Machine-learning estimates for known or invented materials (not calculations):

We ran ML-r2SCAN+U+rVV10 on GeV2I6 [C2/m] and found that its m_e* is 0.87 m_e.

We ran ML-r2SCAN on GaN(000-1) covered by Nb3Te and found that its γ_int is 0.57 J m-2.

We ran ML-r2SCAN on a dilute W solute in Al [P63/mmc] and found that its solution enthalpy referenced to the pure solute element is 0.09 eV.

When P-3m1 TiSe2(0001) on F-43m ZnSe(110) is calculated with ML-r2SCAN+rVV10 with HSE06 band edges (remark: this method failed a lab check), the n-type SBH is 1.63 eV.

We ran ML-r2SCAN on RhNi4Mo [C2/m] and found that its ω_p is 3.70 eV.

We ran ML-r2SCAN with HSE06 band edges on GaN(10-10) covered by Pd2Ga (remark: this method failed a lab check) and found that its n-type SBH is 1.38 eV.

We ran ML-r2SCAN with hybrid band edges on a-Ti0.7Hf0.3O2 in contact with WSe2 monolayer (remark: a learned potential made the glass; this method failed a lab check) and found that its conduction-edge offset (barrier for electrons) is -0.01 eV.

We ran ML-r2SCAN+U on PuCuBa2O6 [I4/m] and found that its shear modulus of elasticity is 44.9 GPa.